1. NH4B11O16(OH)2 (C2/c, No. 15): ML-r²SCAN+rVV10 hole mass 12 m_e
2. C9H15N9OZn (Cc, No. 9): ML-r²SCAN+rVV10, without spin-orbit coupling, averaged at 300 K, over all directions mean hole mass 17 mₑ
3. CsSi(P2O7)F (P2_1, No. 4): ML-r²SCAN hole mass 8 m_e
4. Si13H12BF2P3 (P-1, No. 2): ML-r²SCAN+rVV10 hole mass 2.2 m_e